These calculated values have been blurred a little, so none is exact.

The entry for the Ir Σ11(113) grain boundary with O at interstitial sites 1 and 2 records the approximate r²SCAN E_seg per defect as about -2.2 eV.
If you need the E_seg per defect for the W Σ9(114) GB + B (interstitial, site 1), approximate r2SCAN (Ansatz, on a learned potential's structure, coarse mesh) gives about -3.9 eV.
As for a Σ3(111) grain boundary in Ir with B in hole 1, the E_seg per defect with approximate r²SCAN comes out at about -1.19 eV.
For reference, the approximate r²SCAN E_seg per defect for a Σ19(116) grain boundary in Mo with C in hole 3 and S for its roomy atom and O for its tight atom is -1.60 eV.
The approximate r²SCAN prediction for the E_seg per defect of a Σ13(320) Mo grain boundary with S substituted at both the loose and tight sites is about -2.22 eV.
Property: E_seg per defect; system: a Σ9(221) boundary in iridium with chlorine substituting for the host atoms at the large-volume site and the small-volume site; approximate r²SCAN value: -3.08 eV.
Evaluating the E_seg per defect for a Σ7(123) grain boundary in Ir with S at interstitial sites 1 and 2 with approximate r2SCAN (VASP, on a learned potential's structure, coarse mesh) gives -1.63 eV.
With exchange and correlation described by approximate LDA (VASP, on a learned potential's structure, mesh ang: 32), the E_seg per defect for a Σ = 5 (310) molybdenum grain boundary with carbon segregated to the tight substitutional site is -2.84 eV.
For a (20-21) grain boundary in Ru with P in hole 1 and O for its roomy atom, the E_seg per defect expected from approximate r²SCAN is -1.63 eV.
Applied to a Σ5(310) grain boundary in Mo with S for its roomy atom, approximate r²SCAN gives the E_seg per defect as -2.58 eV.
[approximate LDA (VASP, on a learned potential's structure)] The E_seg per defect for Cu Σ3(110) twist GB with C_i at site 1 is -0.52 eV.
For the E_seg per defect of the Co Σ5(100) twist GB with interstitial F at site 3 and with N and B substituted at the loose and tight sites respectively, approximate r²SCAN yields -1.52 eV.
In approximate r2SCAN (Ansatz, relaxing), the E_seg per defect associated with a (10-15) grain boundary in Ru with C in hole 2 and S for its roomy atom and S for its tight atom is about -2.08 eV.
Using approximate r2SCAN (Ansatz, relaxing), we find that the E_seg per defect for the Mo Σ7(123) GB with one vacancy at the expanded site and one at the compressed site is about -3.14 eV.
